Ge7Sb25 (P1), Ge and Sb on each other's sites, charge: 0; ML-DFT-r2SCAN; site-exchange energy for two neighboring atoms: 0.00 eV